# Neural-network predictions for known or invented materials (not first-principles results)

With ML-r2SCAN, we obtain for Cu2AsPS4 (space group Pmn21) a static dielectric constant of 11.8.
Calculations on Sr$_{3}$C$_{3}$H$_{2}$ (space group Cmcm) with ML-r2SCAN yield a static dielectric constant of 16.6.
With ML-r2SCAN, we obtain for Er$_{2}$MgS$_{4}$ (space group Fd-3m) a static dielectric constant of 11.9.
With ML-r2SCAN, we obtain for NaSrCdAlS4 (space group Pc) a static dielectric constant of 9.6.
Calculations on nickel ferrite (NiFe$_{2}$O$_{4}$) (space group Imma) with ML-PBEsol+U yield a static dielectric constant of 15.3.
With ML-HSEsol, we obtain for AgCdAlSe3 (space group Cm) a static dielectric constant of 8.7.
With ML-r2SCAN, we obtain for Fe$_{2}$TiSi (space group Fm-3m) a static dielectric constant of 48.7.
Calculations on CeSnO$_{3}$ (space group C2/m) with ML-r2SCAN yield a static dielectric constant of 27.4.
Calculations on Y$_{6}$SO$_{12}$ (space group Cm) with ML-r2SCAN yield a static dielectric constant of 13.7.
With ML-r2SCAN and r2SCAN+rVV10, we obtain for MgCd4S5 (space group R3m) a static dielectric constant of 8.2.
With ML-r2SCAN+U and HSE06, we obtain for LuCuO$_{3}$ (space group P2$_{1}$2$_{1}$2$_{1}$) a static dielectric constant of 15.0.
Calculations on MgRb$_{3}$GaSe$_{4}$ (space group R3m) with ML-r2SCAN+rVV10 yield a static dielectric constant of 7.5.
Calculations on Ba2InO3I (space group P4/nmm) with ML-r2SCAN yield a static dielectric constant of 17.6.
With ML-r2SCAN+U, with HSE06's ε∞, we obtain for CoTiTa2O8 (space group C2) a static dielectric constant of 46.4.
With ML-r2SCAN and r2SCAN+rVV10, we obtain for Na$_{2}$AgAs (space group Cmcm) a static dielectric constant of 15.3.
Calculations on LiLuMgWO6 (space group P21) with ML-r2SCAN and HSE06 yield a static dielectric constant of 16.6.